formula & space group & functional & remark & estimated energy gap [eV] \\
\hline
triclinic Nb$_6$P$_2$Se$_7$ & #2 & ML-r2SCAN meta-GGA & - & 0.00 \\
hexagonal Pd$_2$Co$_{12}$P$_7$ & #174 & ML-r2SCAN meta-GGA & - & 0.00 \\
cubic Tl$_2$CaNiF$_6$ & #225 & ML-r2SCAN+U & - & 4.61 \\
Ra3Bi2O6 & I4/mmm & ML-r2SCAN+rVV10 & - & 0.80 \\
tetragonal SrRh$_2$Ge$_2$ & #139 & ML-r2SCAN meta-GGA & - & 0.00 \\
tetragonal Y$_2$NiGa$_7$ & #99 & ML-r2SCAN meta-GGA & - & 0.00 \\
triclinic Sb$_{11}$Ti(PO$_4$)$_8$ & #1 & ML-r2SCAN+U & - & 1.28 \\
orthorhombic Tb$_3$VP$_2$Se$_3$ & #38 & ML-r2SCAN meta-GGA & 4f levels left out & 0.00 \\
Y4RhCu3 & I-43m & ML-r2SCAN meta-GGA & - & 0.00 \\
AgHgF5 & Imma & ML-r2SCAN meta-GGA & - & 0.57 \\
tetragonal Ba$_4$AlIn$_8$Ge$_6$W & #115 & ML-r2SCAN meta-GGA & - & 0.00 \\
orthorhombic As & #65 & ML-r2SCAN+rVV10 & - & 0.00 \\